Estimated by a model fitted to DFT

1. titanium disilicide (111) (C49 type)–scandium(0001) interface: ML-estimated r²SCAN+rVV10 (remark: this method has passed no lab check, and failed one on pairs that react) work of separation 3.44 J/m²
2. neodymium niobate (010) (C2/c) on a cadmium diphosphide (100) (Pna2_1) substrate: ML-estimated r²SCAN+rVV10 work of separation 0.68 J/m²
3. yttrium antimonide (100) (Fm-3m) on a NdMg2(111) (Fd-3m) substrate: ML-estimated r²SCAN+rVV10 work of separation 1.38 J/m²
4. C40-structured tantalum disilicide (10−11)–nickel(111) interface: ML-estimated r²SCAN+rVV10 (remark: this method has passed no lab check, and failed one on pairs that react) work of separation 4.19 J/m²
5. Ta-terminated 211 MAX-structured Ta2AlC(0001)–ruthenium(0001) interface: ML-estimated r²SCAN+rVV10 (remark: this method has passed no lab check, and failed one on pairs that react) work of separation 5.97 J/m²
6. Pnnm Pd2B(110) on P42/mnm TaO2(100): ML-estimated r²SCAN+rVV10 work of separation 0.95 J/m²
7. calcium bromide (110) (Pnnm) on a zinc telluride (110) (F-43m) substrate: ML-estimated r²SCAN+rVV10 work of separation 0.28 J/m²
8. Fm-3m Ir(110) on F-43m GaN(110): ML-estimated r²SCAN+rVV10 (remark: this method failed a lab check: work of separation) work of separation 2.94 J/m²
9. Gd2BiO2(001) (I4/mmm) on an AuSn(0001) (P6_3/mmc) substrate: ML-estimated r²SCAN+rVV10 work of separation 2.6 J/m²
10. titanium aluminide (001) (P4/mmm) on a silver gallium selenide (103) (I-42d) substrate: ML-estimated r²SCAN+rVV10 (remark: this method failed a lab check: work of separation) work of separation 3.24 J/m²
11. Fm-3m Ag(111) on P2/c ScTaO4(110): ML-estimated r²SCAN+rVV10 (remark: this method failed a lab check: work of separation) work of separation 0.61 J/m²
12. delafossite-structured PtCoO2(01−12)–aluminum(111) interface: ML-estimated r²SCAN+rVV10 (remark: this method has passed no lab check, and failed one on pairs that react) work of separation 2.72 J/m²